These notes report only estimates from a machine-learned model of what the named methods would give, not calculations or measurements. Some random noise has been added.

Estimated segregation energy (minimum dopant energy over interface sites minus its energy within the semiconductor) for Sc at an interstitial site at the junction of V3Ir and Si(001) (remark: an idealized interface) (ML-r2SCAN): -2.6 eV.
Checked the ML-HSE06 neutral-state binding energy for N at a site normally held by Ge next to vanadium occupying one Ge site in SiGe and got about 1.1 eV.
Q: What is the ML-HSE06 neutral-interstitial binding energy for interstitial Mo held at the N2V complex in germanium? A: 3.9 eV.
In this work, the pair stabilization energy (energy saved by combining two neutral defects into a neutral complex) for Li at a site normally held by B next to a single Na interstitial in bulk hexagonal BN at the ML-HSE06 level is about 5.78 eV.
For the pair binding energy (neutral charge states, negative if unbound) for substitutional Hf on the Si site and the Ta_Si substitutional defect on neighbouring sites in silicon, the ML-HSE06 value is 2.19 eV.
Evaluating the neutral binding energy (referenced to the two isolated neutral defects, positive if pairing is favoured) for a single N atom replacing O with the Se-on-O substitution as its nearest neighbour in TiO2 (I41/amd) with ML-HSE06 gives about 0.3 eV.
ML-HSE06 puts the pair binding strength (energy by which the neutral pair lies below its separate neutral constituents) for a pair of adjacent defects in germanium comprising one Hf atom in an interstitial position and the Mg-on-Ge substitution at 1.55 eV.
The ML-HSE06 prediction for the binding energy of the Br-on-Si substitution and the Ge vacancy side by side in SiGe, ordered as zinc blende (the real alloy is random) (remark: all defects neutral) is 2.3 eV.
Evaluating the pair dissociation energy (energy needed to split the neutral pair into isolated neutral defects) for a defect pair in Ge (Fd-3m) with the N interstitial next to interstitial F with ML-HSE06 gives 2.2 eV.
